# Machine-learning estimates for materials that may not exist (not simulated directly)

[ML-r2SCAN+rVV10 with HSE06 band edges] tetragonal Bi2CdMgCs2 [#115], Cs_Cd, in the growth that favours it most (remark: further charges may be stable): ΔHf (EF = E_VBM + Eg/2) = 1.55 eV
[ML-HSE06 on a learned potential's paths] LiCd2GaS4 [Pmn21], Li migration by the interstitial mechanism, charge: 1, path: the easiest: migration barrier = 0.57 eV
[ML-DFT (r2SCAN)] monoclinic Al6Ni4BeNaO18 [#11]: predicted electronic band gap = 0.28 eV
[ML-DFT (r2SCAN)] tetragonal Bi2Pd7Ca [#139]: plasma energy = 4.14 eV
[ML-r2SCAN+rVV10] P63/mmc Tm(0001) on Pmmn Cu3Al(100) (remark: this method failed a lab check): work of separation W_sep = 3.19 J m⁻²
[an ML model of the study of adsorption in HSE06 (starting from r2SCAN's structures)] tetragonal GaAs3O9(110) slab [#91]: H2O adsorption energy (HSE06) = -1.18 eV
[ML-r2SCAN with HSE06's shift] glassy Hf19.5Si12.3Sr2.4O65.9 (remark: a learned potential made the glass; this method failed a lab check): predicted Tauc optical gap = 5.86 eV
[ML-DD-RSH-CAM] rhombohedral CdHgO2 [#166], Cu_i (remark: further charges may be stable): (0/+1) thermodynamic transition level above the valence band edge = 2.73 eV